compound & space group & case & theory & result \\
\hline
Co₂RhGe₃ & P4/mmm & - & ML-r2SCAN & absorption of a small sphere in water (400 to 700 nm) 15 μm²/μm³ \\
Sc3Ti4Zn9In12Co4 & Pm & - & ML-r2SCAN & longitudinal sound speed 4.5 km/s \\
Sr₄NbNi₆Sb₈Pt & P-4m2 & - & ML-r2SCAN & rms Fermi velocity 3.7 ×10⁵ m/s \\
PbTe₂ & Fdd2 & at 300 K & ML-r2SCAN+rVV10 & isochoric heat capacity 1.1 MJ/(m³ K) \\
Au₃O₂(CO₃)₂ & P2₁/c & - & ML-r2SCAN & distance to the next valence band 0.01 eV \\
CaSc3Zn4Au44 & C2/m & - & ML-r2SCAN & interband ε2 (1.5 eV) 19 \\
Sc3PdIn3Sn2 & P-62m & - & ML-r2SCAN & interband ε2 (0.75 eV) 23 \\
CaSO₄(100) [Cmcm]/GaGeTe(0001) [R-3m] heterointerface & - & - & ML-r2SCAN+rVV10 with HSE06 band edges & conduction offset (film less substrate) 3.3 eV \\